## Al$_{3}$Te$_{8}$ (#148)
ML-hybrid DFT (HSE06) results
predicted band gap: 0.59 eV

## BaScON (#59)
ML-hybrid DFT (HSE06) results
predicted band gap: 2.33 eV

## SrCaS$_{2}$ (#62)
ML-DD-RSH-CAM with spin-orbit coupling results
predicted band gap: 4.22 eV

## CaTiO$_{3}$ (#221)
ML-hybrid DFT (HSE06) results
predicted band gap: 3.48 eV